Estimates, from a fitted model

ML-estimated band gap [eV]
YNbSe$_{4}$, 1.0
KSrH$_{3}$, 4.7
Na$_{4}$Hg(SnSe$_{3}$)$_{2}$, 1.9
Hg$_{0.5}$Mg$_{0.69}$S$_{0.31}$Se$_{0.5}$, 1.8
Al$_{1.96}$Fe$_{0.04}$O$_{3}$, 5.2
Cs$_{2}$Pt$_{3}$PS$_{6}$, 1.9
Y$_{2}$HgSe$_{4}$, 1.3
Na$_{2}$Sn$_{7}$As$_{2}$O$_{8}$F$_{12}$, 3.5
Nd4S3O4, 2.6
ZnRe$_{2}$Se$_{5}$, 0.8
Ti$_{0.73}$V$_{0.27}$O$_{2}$, 1.4
ZnO$_{0.95}$S$_{0.05}$ (No. 186), 3.2
Al(ClO$_{3}$)$_{3}$, 7.4
KAl$_{0.15}$Te$_{1.85}$O$_{6}$, 1.8
Cs$_{2}$SnBr$_{3.7}$Cl$_{2.3}$, 3.5
Na0.03K2.97As11, 1.4
Pb$_{3}$InO$_{4}$Br, 2.9
Cs$_{0.96}$Li$_{0.04}$Cl, 8.0
NaNd(SO$_{3}$)$_{2}$, 5.6
PrGdFe$_{2}$O$_{6}$, 2.0
Co$_{0.98}$Fe$_{0.02}$O (No. 225), 2.9
Pt$_{6}$S$_{5}$Cl$_{2}$, 1.3
Ni$_{0.15}$SeMn$_{0.85}$, 1.7
ZnAl$_{0.44}$Ga$_{1.56}$O$_{4}$, 4.9